Neither calculated nor measured, every value below is a machine-learned model's estimate of what the named method would find. Some random noise has been added.

Property: sequential binding energy (energy with which the preformed neutral cluster holds one further neutral interstitial); system: a monovacancy with four Te substituted in its first shell in diamond cubic silicon (Fd-3m) after capturing one Zn atom in an interstitial position; surrogate HSE06 value: about 0.3 eV.
This section concerns a cluster of three Te and one In substituted next to a vacancy in diamond cubic Si, whose overall cluster binding energy (all species neutral, positive when more stable than the fully separated parts) in surrogate HSE06 is 9.7 eV.
As for the Cu_Ge-Br_Si associate in zinc blende Si₀.₅Ge₀.₅ (F-43m, ordered alloy), the Eb for neutral defects (> 0 is attractive) with surrogate HSE06 comes out at 2.3 eV.
For the binding energy (energy released on pairing) for neutral defects for the silver-aluminum pair (Ag$_{i}$–Al$_{i}$) in zinc blende Si$_{0.5}$Ge$_{0.5}$ (No. 216, an ordered alloy), the surrogate HSE06 value is 0.57 eV.
Applied to a pair made of a substitutional niobium impurity and a substitutional boron impurity in α-Ge, surrogate HSE06 gives the binding energy (positive if they attract) (between neutral defects) as 1.13 eV.
